Machine-learning estimates, not calculations

Crystal & Theory & Remark & Interfacial work of separation [J m-2] \\
\hline
Im-3m Li(110) on Pbam Ru5Si3(100) & ML-predicted r2SCAN+rVV10 & - & 2.8 \\
V$_2$O$_5$ (001) with an Al (001) overlayer & ML-predicted r2SCAN+rVV10 & this method failed a lab check: a work of adhesion's change between two substrates & 2.2 \\
ThP (100)/SrBi$_2$O$_4$ (100) interface & ML-predicted r2SCAN+rVV10 & this method failed a lab check: work of separation & 0.7 \\
Im-3m Cs(110) on Pnma YScO3(100) & ML-predicted r2SCAN+rVV10 & this method failed a lab check: work of separation & 0.5 \\
Au (100)/Pt$_3$Ge$_2$ (100) interface & ML-predicted r2SCAN+rVV10 & - & 2.6 \\
β-W (100)/Ir$_3$Si (001) interface & ML-predicted r2SCAN+rVV10 & - & 6.8 \\
Co$_2$MnSn (110)/NdTe (100) interface & ML-predicted r2SCAN+rVV10 & - & 1.8 \\
Nb$_5$B$_6$ (010)/Si (111) interface & ML-predicted r2SCAN+rVV10 & this method failed a lab check: work of separation & 3.9 \\
CaMgC$_2$O$_6$ (10-14)/Na$_2$PtO$_2$ (001) interface & ML-predicted r2SCAN+rVV10 & - & 0.6 \\
Ru (0001)/Y$_2$Si$_2$O$_7$ (110) interface & ML-predicted r2SCAN+rVV10 & this method failed a lab check: work of separation & 1 \\
bcc W (110)/MnPd (110) interface & ML-predicted r2SCAN+rVV10 & - & 4.2 \\
ZrN (100)/PdHg (101) interface & ML-predicted r2SCAN+rVV10 & - & 2.1 \\